Estimates for ideal, clean interfaces

Pm-3m Sr3SnO(110) on Pm-3m TiRu(100) / estimated r2SCAN+rVV10 / work of separation 1.7 J/m²
CoPt (101)/Y2BiO2 (001) junction / estimated r2SCAN+rVV10 / work of separation 3.1 J/m²
TaN (10-10) (P-6m2)/Nb3Te (110) junction / estimated r2SCAN+rVV10 / work of separation 3.6 J/m²
Nb3Ge (100)/Nb3Si (100) junction / estimated r2SCAN+rVV10 / work of separation 4.9 J/m²